Properties predicted by machine learning for materials that may not exist (not simulated directly):

With ML-r2SCAN+rVV10, against HSE06's band edges, we obtain for F at an interstitial site in Ga₆GeTe₁₀ (space group No. 5) a depth of the defect's deepest level from the nearer band edge of 0.36 eV.
Calculations on Fe at the Ti position in Pb₂Ti₃O₈ (space group No. 12) with ML-r2SCAN+rVV10, against HSE06's band edges yield a depth of the defect's deepest level from the nearer band edge of 0.7 eV.
With ML-r2SCAN, against HSE06's band edges, we obtain for Pd at the Al position in ordered Ga₀.₈₇₅Al₀.₁₂₅P (space group No. 216) a depth of the defect's deepest level from the nearer band edge of 1.0 eV.
Calculations on N at the O position in V₂O₅ (space group No. 11) with ML-r2SCAN+rVV10, against HSE06's band edges yield a depth of the defect's deepest level from the nearer band edge of 1.2 eV.
With ML-r2SCAN, against HSE06's band edges, we obtain for C at an interstitial site in CuInSe₂ (space group No. 122) a depth of the defect's deepest level from the nearer band edge of 0.21 eV.
With ML-r2SCAN, against HSE06's band edges, we obtain for Ag at an interstitial site in NiSi₆₄ (space group No. 166) a depth of the defect's deepest level from the nearer band edge of 0.19 eV.
With ML-r2SCAN, against HSE06's band edges, we obtain for Sn at the La position in LaSc₃O₆ (space group No. 79) a depth of the defect's deepest level from the nearer band edge of 1.8 eV.
With ML-r2SCAN, against HSE06's band edges, we obtain for H at an interstitial site in ordered BeSiAs₀.₅P₁.₅ (space group No. 5) a depth of the defect's deepest level from the nearer band edge of 0.5 eV.
Calculations on H at an interstitial site in AgAl₅S₈ (space group No. 212) with ML-r2SCAN, against HSE06's band edges yield a depth of the defect's deepest level from the nearer band edge of 0.9 eV.
Calculations on Na at the Zn position in ordered Cd₀.₅Zn₀.₅SiP₂ (space group No. 82) with ML-r2SCAN, against HSE06's band edges yield a depth of the defect's deepest level from the nearer band edge of 0.30 eV.
With ML-r2SCAN, against HSE06's band edges, we obtain for Li at an interstitial site in Lu₂Hf₂O₇ (space group No. 12) a depth of the defect's deepest level from the nearer band edge of 0.7 eV.
Calculations on Co at the Sb position in SbPS₃ (space group No. 62) with ML-r2SCAN+rVV10, against HSE06's band edges yield a depth of the defect's deepest level from the nearer band edge of 0.7 eV.
With ML-r2SCAN, against HSE06's band edges, we obtain for S on N's site in ZnTiN2 (space group Pna21) a depth of the defect's deepest level from the nearer band edge of 0.7 eV.
With ML-r2SCAN+rVV10, against HSE06's band edges, we obtain for S at the Cl position in HfMo₃Cl₁₀ (space group No. 12) a depth of the defect's deepest level from the nearer band edge of 1.5 eV.
With ML-r2SCAN+rVV10, against HSE06's band edges, we obtain for Al at an interstitial site in Sb₂AsS₂ (space group No. 12) a depth of the defect's deepest level from the nearer band edge of 0.20 eV.
Calculations on P at the S position in ReSeS (space group No. 2) with ML-r2SCAN+rVV10, against HSE06's band edges yield a depth of the defect's deepest level from the nearer band edge of 0.32 eV.
Calculations on vanadium at the Sc position in Sc₂O₂(O₂) (space group No. 12) with ML-r2SCAN, against HSE06's band edges yield a depth of the defect's deepest level from the nearer band edge of 2.6 eV.
With ML-r2SCAN+rVV10, against HSE06's band edges, we obtain for interstitial Li in MgCdGe2As4 (space group I-4) a depth of the defect's deepest level from the nearer band edge of 0.10 eV.
With ML-r2SCAN+rVV10, against HSE06's band edges, we obtain for interstitial O in GeC (space group C2/m) a depth of the defect's deepest level from the nearer band edge of 0.47 eV.
Calculations on interstitial H in InAlP2 (space group P-4m2) with ML-r2SCAN, against HSE06's band edges yield a depth of the defect's deepest level from the nearer band edge of 1.0 eV.
Calculations on Ni at the Cu position in Cu₂ZnSiTeS₃ (space group No. 8) with ML-r2SCAN, against HSE06's band edges yield a depth of the defect's deepest level from the nearer band edge of 0.6 eV.
Calculations on P at the S position in CaZnOS (space group No. 186) with ML-r2SCAN, against HSE06's band edges yield a depth of the defect's deepest level from the nearer band edge of 1.3 eV.
Calculations on Ge at the As position in CdAs₂O₆ (space group No. 162) with ML-r2SCAN+rVV10, against HSE06's band edges yield a depth of the defect's deepest level from the nearer band edge of 1.3 eV.
Calculations on Cu at the Cd position in ordered CdSe₀.₂₅S₀.₇₅ (space group No. 31) with ML-r2SCAN+rVV10, against HSE06's band edges yield a depth of the defect's deepest level from the nearer band edge of 0.9 eV.